Source of all values: a machine-learned model estimating the named method's output, not calculations or measurements. Some random noise has been added.

Question: For an interface between amorphous Al2O3 and Si3Ge(001) containing the Pt_i defect (remark: an idealized interface; a learned potential made the glass), what is the dopant segregation energy in estimated r2SCAN meta-GGA? Answer: about -2.90 eV.
Next is the Pd interstitial at an interface site in the Li/SiGe(100) stack (remark: an idealized interface), where estimated r2SCAN meta-GGA puts the interface segregation energy (lowest-energy interface site minus semiconductor bulk site) at about -1.9 eV.
Property: best-site segregation energy (interface minus semiconductor interior); system: the Ni2P/Ge(100) interface with substitutional B (remark: an idealized interface); estimated r2SCAN meta-GGA value: -0.21 eV.
Property: interface segregation energy (referenced to the dopant inside the semiconductor, negative if the best interface site attracts it); system: interstitial Hf at the interface of Si(100) with an overlayer of amorphous Ta0.9Nb0.1O2.5 (remark: an idealized interface; a learned potential made the glass); estimated r2SCAN meta-GGA value: -1.20 eV.
When the Zr/Si(111) heterointerface hosting a single Li interstitial (remark: an idealized interface) is treated with estimated r2SCAN meta-GGA, the minimum segregation energy (interface minus semiconductor interior, at the most favourable site) is -0.5 eV.
The estimated r2SCAN meta-GGA result for the best-site segregation energy (interface minus semiconductor interior) of ErZn12 on SiGe(110) with the Al_i defect at the interface (remark: an idealized interface) is -2.9 eV.
The estimated r2SCAN meta-GGA number for the interfacial segregation energy (energy at the preferred interface site, taking the semiconductor interior as zero) of an interface between VP4 (relaxed from COD 1536132) and SiGe(100) containing an extra H atom between lattice sites (remark: an idealized interface) is -0.86 eV.
For the Ag_i defect at an interface site in the IrSi/SiGe(100) stack (remark: an idealized interface), the segregation energy per dopant atom expected from estimated r2SCAN meta-GGA is -1.8 eV.
The estimated r2SCAN meta-GGA prediction for the bulk-to-interface segregation energy of a single Zn interstitial located at the Si(100)/Er5Si3 boundary (remark: an idealized interface) is -2.1 eV.
For Hf at an interstitial site at the buried interface of Ru2Si-covered SiGe(110) (remark: an idealized interface), the dopant segregation energy (positive if the dopant prefers the semiconductor interior to every interface site) at the estimated r2SCAN meta-GGA level of theory is -2.8 eV.
Based on estimated r2SCAN meta-GGA, the minimum segregation energy (interface minus semiconductor interior, at the most favourable site) for an extra Co atom between lattice sites at the plane of contact between MoAl5 (relaxed from COD 1522874) and Si(111) (remark: an idealized interface) is estimated at about -2.5 eV.
Note that the estimated r2SCAN meta-GGA best-site segregation energy (interface minus semiconductor interior) for substitutional Se at the interface of Ni3Sn4 on Ge(110) (remark: an idealized interface) is -2.04 eV.
For the HfOs/Si(110) interface with a single vanadium interstitial (remark: an idealized interface), estimated r2SCAN meta-GGA gives the interfacial dopant segregation energy as -2.6 eV.
Question: For the Ga_Si substitutional defect at the interface that Si(100) forms with amorphous ErLaO3 (remark: an idealized interface; a learned potential made the glass), what is the interfacial segregation energy (energy at the preferred interface site, taking the semiconductor interior as zero) in estimated r2SCAN meta-GGA? Answer: 0.04 eV.
